# Predictions of a model fitted to DFT for real and hypothetical materials

ML-r2SCAN+rVV10 gives GeTe5Zn3 (P1, #1) (remark: without LO-TO splitting) a highest optical phonon frequency at Γ of 226 cm⁻¹.